# Output of a DFT surrogate for known or invented materials

ML-r2SCAN+rVV10 with HSE06 band edges run on Fd-3m C(111) grown on R-3m Ba3V2O8(0001) finished: E_v(C) - E_v(Ba3V2O8) = -0.85 eV
ML-r2SCAN+rVV10 with HSE06 band edges run on I41/amd CaCrO4(101) grown on Pm-3m SrTiO3(110) finished: E_v(CaCrO4) - E_v(SrTiO3) = -1.60 eV
ML-r2SCAN+rVV10 with HSE06 band edges run on Fm-3m LiBr(100) on Immm Rb2PtS2(001) finished: E_v(LiBr) - E_v(Rb2PtS2) = -4.38 eV
ML-r2SCAN+rVV10 with HSE06 band edges run on P-3m1 CaMg2As2(10-11) grown on I41/a AgTcO4(101) finished: E_v(CaMg2As2) - E_v(AgTcO4) = 2.35 eV
ML-r2SCAN+rVV10 with HSE06 band edges run on Pmmm KAuO2(001) grown on P63cm GdInO3(11-20) (remark: 4f levels left out) finished: E_v(KAuO2) - E_v(GdInO3) = 1.52 eV
ML-r2SCAN+rVV10 with HSE06 band edges run on P21/m HfSe3(001) grown on P63mc BeO(10-10) finished: E_v(HfSe3) - E_v(BeO) = 2.53 eV
ML-r2SCAN+rVV10 with HSE06 band edges run on P-3m1 La2O3(0001) grown on P42/mnm TiO2(100), lattice match 3 finished: E_v(La2O3) - E_v(TiO2) = 0.36 eV
ML-r2SCAN+rVV10 with HSE06 band edges run on Fd-3m La2Hf2O7(110) grown on P4/nmm WO3(001) finished: E_v(La2Hf2O7) - E_v(WO3) = 0.96 eV
ML-r2SCAN+rVV10 with HSE06 band edges run on P-3m1 HfS2(0001) grown on P3121 Te(10-10) finished: E_v(HfS2) - E_v(Te) = -1.75 eV
ML-r2SCAN+rVV10 with HSE06 band edges run on Fm-3m Ar(110) grown on I-42d CuGaSe2(110) finished: E_v(Ar) - E_v(CuGaSe2) = -5.55 eV
ML-r2SCAN+rVV10 with HSE06 band edges run on C2/c BiVO4(010) on Fd-3m Ge(100) finished: E_v(BiVO4) - E_v(Ge) = -2.93 eV
ML-r2SCAN+rVV10 with HSE06 band edges run on Pnnm CaBr2(010) on Pbcn BiVO4(010) finished: E_v(CaBr2) - E_v(BiVO4) = 0.97 eV
ML-r2SCAN+rVV10 with HSE06 band edges run on Fm-3m Ar(110) on Fm-3m CaF2(111) finished: E_v(Ar) - E_v(CaF2) = -1.45 eV
ML-r2SCAN+rVV10 with HSE06 band edges run on P21/m Bi2In4S9(100) grown on I41/a SrWO4(001) finished: E_v(Bi2In4S9) - E_v(SrWO4) = 1.75 eV
ML-r2SCAN+rVV10 with HSE06 band edges run on P63mc ZnS(0001)A [4H polytype] grown on C2/m MnPS3(001) finished: E_v(ZnS) - E_v(MnPS3) = -0.52 eV
ML-r2SCAN+rVV10 with HSE06 band edges run on Fm-3m ThO2(111) grown on F-43m BAs(111)B finished: E_v(ThO2) - E_v(BAs) = -3.44 eV
ML-r2SCAN+rVV10 with HSE06 band edges run on P21 HfZrO4(10-2) [ferroelectric hafnia (210)] on C2/c SnNb2O6(100) finished: E_v(HfZrO4) - E_v(SnNb2O6) = -1.87 eV
ML-r2SCAN+rVV10 with HSE06 band edges run on I41/amd HfSiO4(100) grown on F-43m NbRuSb(110) finished: E_v(HfSiO4) - E_v(NbRuSb) = -4.36 eV
ML-r2SCAN+rVV10 with HSE06 band edges run on Immm K2PtS2(011) grown on P4/nmm BaZrN2(001) finished: E_v(K2PtS2) - E_v(BaZrN2) = -0.87 eV
ML-r2SCAN+rVV10 with HSE06 band edges run on P-62m SrAs(10-10) grown on P42/mnm MgF2(101) finished: E_v(SrAs) - E_v(MgF2) = 6.47 eV
ML-r2SCAN+rVV10 with HSE06 band edges run on Pnma YScO3(100) grown on R-3m LiYS2(10-14) finished: E_v(YScO3) - E_v(LiYS2) = -1.51 eV
ML-r2SCAN+rVV10 with HSE06 band edges run on P42/mbc SeO2(100) grown on P63mc ZnO(10-10) finished: E_v(SeO2) - E_v(ZnO) = -2.47 eV
ML-r2SCAN+rVV10 with HSE06 band edges run on Imm2 SrSi6N8(100) grown on F-43m ZnSe(110) finished: E_v(SrSi6N8) - E_v(ZnSe) = -1.13 eV
ML-r2SCAN+rVV10 with HSE06 band edges run on Fm-3m Ar(110) grown on Fm-3m SrS(100) finished: E_v(Ar) - E_v(SrS) = -6.07 eV
ML-r2SCAN+rVV10 with HSE06 band edges run on P42/mnm MnF2(101) grown on F-43m CdTe(110) finished: E_v(MnF2) - E_v(CdTe) = -1.65 eV
ML-r2SCAN+rVV10 with HSE06 band edges run on Fm-3m NaCl(100) on P-4m2 InGaAs2(100) [zincblende (110)] finished: E_v(NaCl) - E_v(InGaAs2) = -3.43 eV
ML-r2SCAN+rVV10 with HSE06 band edges run on P31c Si3N4(10-10) grown on P21/m TiS3(001) finished: E_v(Si3N4) - E_v(TiS3) = -0.32 eV
ML-r2SCAN+rVV10 with HSE06 band edges run on R-3c TeO3(01-12) grown on C2/m In2Ge2O7(010) finished: E_v(TeO3) - E_v(In2Ge2O7) = -1.24 eV
ML-r2SCAN+rVV10 with HSE06 band edges run on I4/mmm K2HgO2(110) grown on R-3m NaInSe2(01-12) finished: E_v(K2HgO2) - E_v(NaInSe2) = 0.38 eV
ML-r2SCAN+rVV10 with HSE06 band edges run on R-3m RbDyO2(10-14) grown on R-3m Tl2O(0001) (remark: 4f levels left out) finished: E_v(RbDyO2) - E_v(Tl2O) = -0.26 eV
ML-r2SCAN+rVV10 with HSE06 band edges run on P63/mmc MoTe2(0001) grown on Imma SiB3(010) finished: E_v(MoTe2) - E_v(SiB3) = 0.81 eV
ML-r2SCAN+rVV10 with HSE06 band edges run on Ibam SiSe2(100) grown on F-43m BN(100) finished: E_v(SiSe2) - E_v(BN) = -0.06 eV